Estimates for ideal, clean interfaces

According to ML-r2SCAN+rVV10, cubic MgAu (111)/tetragonal NbPd3 (001) has a work of separation W_sep of 2.92 J/m².

At the ML-r2SCAN+rVV10 level, P63/mmc Zr(10-10) on Fm-3m Al(111) shows a work of separation W_sep of 3.07 J/m².

According to ML-r2SCAN+rVV10, Fe(110) on B-ended MoB2(0001) (rhombohedral MoB2 structure) (remark: this method has passed no lab check, and failed one on pairs that react) has a work of separation W_sep of 4.75 J/m².

At the ML-r2SCAN+rVV10 level, tetragonal PdHg (101)/orthorhombic Cu2HgSiS4 (010) (remark: this method failed a lab check: work of separation) shows a work of separation W_sep of 0.82 J/m².